Estimated by a model fitted to DFT

1. CoAl(110) in contact with NaTaO3(120): estimated r²SCAN+rVV10 (remark: this method failed a lab check: a work of adhesion's change between two substrates) work of separation (WoS) 0.86 J/m2
2. cubic LaMg3(110) deposited on orthorhombic Zr2Se(110): estimated r²SCAN+rVV10 work of interfacial separation 1.99 J/m2
3. cubic HfB12(111) deposited on cubic Ag(111): estimated r²SCAN+rVV10 work of interfacial separation 2.36 J/m2
4. orthorhombic ZrPtGe(001) deposited on cubic V(110): estimated r²SCAN+rVV10 work of interfacial separation 4.54 J/m2
5. hexagonal Pt2Si3(10-10) deposited on tetragonal In(101): estimated r²SCAN+rVV10 work of interfacial separation 1.36 J/m2
6. orthorhombic NiSb2(010) deposited on tetragonal Cr5B3(001): estimated r²SCAN+rVV10 work of interfacial separation 3.33 J/m2
7. hexagonal Cd(0001) deposited on W(111) [Im-3m]: estimated r²SCAN+rVV10 work of interfacial separation 2.5 J/m2
8. Pbcn Mo2C(101) on Fm-3m K2PtCl6(111): estimated r²SCAN+rVV10 (remark: this method failed a lab check: work of separation) work of interfacial separation 1.78 J/m2
9. cubic ScAuSn(110) deposited on orthorhombic BeO2H2(001): estimated r²SCAN+rVV10 work of interfacial separation 0.83 J/m2
10. hexagonal NbAu2(11-20) deposited on hexagonal ZrB2(10-11): estimated r²SCAN+rVV10 work of interfacial separation 3.39 J/m2
11. hexagonal MoP(10-11) deposited on cubic NdCd(110): estimated r²SCAN+rVV10 work of interfacial separation 2.9 J/m2
12. cubic NbRh3(111) deposited on tetragonal Ti2N(210): estimated r²SCAN+rVV10 work of interfacial separation 4.43 J/m2